{"compound": "Ga2BeTa3GeSe3N7", "space_group": "R3m", "method": "ML-r2SCAN", "electronic permittivity by r2SCAN": 8.6}
{"compound": "Cd4Te3Se", "space_group": "Pmm2", "system": "As on Te's site", "method": "an ML model of the study of a defect (r2SCAN+rVV10, against HSE06's band edges, with one trapped carrier's self-interaction removed)", "remark": "further charges may be stable", "defect's formation energy in mid-gap, under the growth that favours it [eV]": 0.56}